Surrogate-model predictions for possibly hypothetical materials:

We ran ML-r2SCAN+rVV10 on a-Se0.57As0.25Ge0.18 (remark: a learned potential made the glass) and found that its formation energy per atom (E_form) is -0.11 eV per atom.
We ran ML-r2SCAN+rVV10 on the AuIn2(111)–1L PtS2 interface and found that its energy per unit area to separate the interface into unrelaxed slabs is 0.61 J/m2.
We ran ML-r²SCAN on LaHf8 [I4/mmm, No. 139] and found that its formation energy per atom is 0.15 eV per atom.
We ran ML-r²SCAN on Fe2Pd5 [C2/m] and found that its bulk modulus K is 179 GPa.
We ran ML-r²SCAN on the (31-1) face of Ta2Mn2C3 [C2/m, No. 12] and found that its work function φ is 3.99 eV.
When ZnCdSeS [R3m] is calculated with ML-r2SCAN+rVV10 (remark: without LO-TO splitting), the maximum zone-center phonon frequency (no LO-TO splitting) is 287 cm-1.
We ran ML-r2SCAN+rVV10 with HSE06 band edges on orthorhombic YBO3(100) on cubic CdS(100) and found that its valence band offset ΔE_v (positive if lower in CdS) is -1.73 eV.
When a-Sn0.53Al0.27Zn0.2O1.66 is calculated with ML-r2SCAN with HSE06's shift (remark: a learned potential made the glass; this method failed a lab check), the predicted optical band gap (Tauc) is 2.68 eV.
We ran ML-r2SCAN+D3 on amorphous selenium-sulfur (70 at.% Se and 30 at.% S) (remark: a learned potential made the glass) and found that its formation energy per atom (ΔE_f) is 0.08 eV per atom.
We ran ML-r2SCAN+rVV10 with HSE06 band edges on the V_As defect in Ti2Fe4GaAs [P4/mmm, No. 123] (remark: further charges may be stable) and found that its acceptor ionization energy (0/-1) is 0.78 eV.
We ran ML-r2SCAN+rVV10 on Dy2Br3 [C2/m, No. 12] and found that its G-modulus is 16.4 GPa.
We ran ML-r2SCAN+rVV10 on S12H10Cl3N2Sb [P-1] and found that its hole effective mass is 8.8 m_e.
We ran ML-r2SCAN+rVV10 with HSE06 band edges on Pm-3m SrTl(111) on Pm-3m SrTiO3(110) (remark: this method failed a lab check) and found that its electron Schottky barrier is 0.12 eV.
When a-Ga0.44Te0.44Ge0.12 is calculated with ML-r2SCAN+rVV10 (remark: a learned potential made the glass), the formation energy per atom (E_form) is -0.20 eV per atom.
We ran ML-HSE06 + spin-orbit coupling on In0.5625Al0.25Ga0.1875As/InP on InAs(001) (remark: this method failed a lab check) and found that its valence band offset ΔE_v (positive if lower in InP) is 0.25 eV.
We ran ML-r²SCAN on the neutral V_Os defect in filled skutterudite NdOs4Sb12 (Os-rich) and found that its energy of formation is 1.16 eV.
We ran ML-r²SCAN on Ni0.56Hf0.44 metallic glass (remark: a learned potential made the glass) and found that its formation energy per atom (E_form) is -0.39 eV per atom.
We ran ML-r2SCAN+rVV10 on Sc2CoGaSe [P4/nmm] and found that its mean linear CTE at 300 K is 12.2 ×10⁻⁶ K⁻¹.
We ran ML-r2SCAN+rVV10 on the neutral V_Bi defect in Bi3OS3 [P2_1/m, No. 11] (Bi-rich) and found that its energy of formation is -0.55 eV.
When the neutral V_O defect in ZnFeGaO4 [Imma, No. 74] (O-rich) is calculated with ML-r2SCAN+U, the energy of formation is 4.65 eV.
We ran ML-GGA-PBEsol on Cu6Ta3Sn4C6 [Cmmm, No. 65] and found that its G-modulus is 58 GPa.
When cubic SiC2N4(100) covered by tetragonal RuO2(100) is calculated with ML-r2SCAN+rVV10 (remark: this method failed a lab check), the interface separation energy is 1.40 J/m2.
We ran ML-r2SCAN with HSE06 band edges on Ni on Ga's site in FrBe2GaSe4 [I-42m] (remark: further charges may be stable) and found that its acceptor ionization energy (0/-1) is 1.17 eV.
When amorphous SiO2/HfO2 with an oxide layer of 50% Li and 50% Mo is calculated with ML-r²SCAN (remark: a learned potential made the glass; this method failed a lab check; the HfO2 is largely crystalline), the V_th shift is -0.761 V.